Neural-network predictions for possibly hypothetical materials (not simulated directly)

Task: estimate the ML-DFT (r2SCAN) result for Y₂Ti₃ZnRh (space group F4̄3m, cubic).
Answer: ε2 at 633 nm 19.8

Task: estimate the ML-r²SCAN with HSE06 band edges result for F on Te's site in Ba2CaTeO6 (space group Fm-3m) (in the growth that favours it most) (remark: further charges may be stable).
Answer: ΔEf(q = +1) with the Fermi energy at the VBM 4.99 eV

Task: estimate the ML-r²SCAN+rVV10 result for La₂OF₂ (space group P3̄m1, trigonal).
Answer: ε″ (interband, 1 eV) 10.9

Q: What does ML-r²SCAN + spin-orbit coupling give for FrCs₃K₁₆F₂₀ (space group I4/mcm, tetragonal)?
A: The conduction-band spin-splitting coefficient α is 0.0000 eV Å.

Task: estimate the ML-DFT (r2SCAN) result for BeGa₂SiN₄ (space group Pmn2₁, orthorhombic).
Answer: energy separation between the two highest valence bands 0.008 eV

Q: What does ML-r²SCAN+rVV10 give for VAu3Se8 (space group P-6m2)?
A: The maximum plasma frequency is 1.05 eV.

Task: estimate the ML-DFT (r2SCAN) result for LaInF₆ (space group R3̄, rhombohedral).
Answer: stiffness coefficient c44 30.3 GPa

Task: estimate the ML-DFT (r2SCAN) result for BaCd4In8 (space group I4/mmm).
Answer: figure of merit ρ0λ 15.5 ×10⁻¹⁶ Ω m²

Task: estimate the ML-r²SCAN+rVV10 shifted to the HSE06 gap result for BaGa₄WBr₆Cl₆ (space group P1̄, triclinic).
Answer: long-wavelength birefringence 0.129

Task: estimate the ML-hybrid DFT (HSE06) result for a missing Y atom in AlY₃O₆ (space group C2, monoclinic) (remark: further charges may be stable).
Answer: (+/0) defect level below the bottom of the conduction band 4.83 eV

Q: What does ML-r²SCAN+rVV10 give for KFe(CO)₃(CN)₃ (space group R3̄, rhombohedral)?
A: The vibrational free energy at 200 K is 98.6 meV atom⁻¹.

Task: estimate the ML-DFT (r2SCAN) result for CoSnSb (space group Pmn2₁, orthorhombic).
Answer: stiffness coefficient c12 67 GPa

Task: estimate the ML-r²SCAN+rVV10 result for AuCl(100) surface (space group P4̄m2, tetragonal).
Answer: estimated surface bandgap Eg 1.28 eV

Q: What does ML-DFT (r2SCAN) give for K₂NdP₅S₁₅ (space group P4/n, tetragonal)?
A: The Young's modulus E is 19.7 GPa.

Q: What does ML-DFT (r2SCAN) give for NaH₂PO₄ (space group Pna2₁, orthorhombic)?
A: The largest thin-film piezoelectric coefficient e31,f is 0.200 C/m2.

Q: What does ML-r²SCAN + spin-orbit coupling give for Y₈HfCuO₁₂F₈ (space group I222, orthorhombic)?
A: The valence-band spin-splitting coefficient α is 0.0804 eV Å.